Estimates for ideal, clean interfaces

Task: estimate the ML-estimated r2SCAN+rVV10 result for Na<sub>2</sub>HgO<sub>2</sub> (001) on a monoclinic HfO<sub>2</sub> (10-1) substrate.
Answer: work of separation W<sub>sep</sub> 1 J m⁻²

Task: estimate the ML-estimated r2SCAN+rVV10 result for MoSi<sub>2</sub> (001) on a Ni<sub>2</sub>In<sub>3</sub> (0001) substrate.
Answer: work of separation W<sub>sep</sub> 1.9 J m⁻²

Q: What does ML-estimated r2SCAN+rVV10 give for WC (10-11) on a Ti<sub>2</sub>O (10-10) substrate?
A: The work of separation W<sub>sep</sub> is 5.1 J m⁻².

Task: estimate the ML-estimated r2SCAN+rVV10 result for Al<sub>3</sub>Sc (111) on a NiSi<sub>2</sub> (111) substrate (remark: this method has passed no lab check, and failed one on pairs that react).
Answer: work of separation W<sub>sep</sub> 2.2 J m⁻²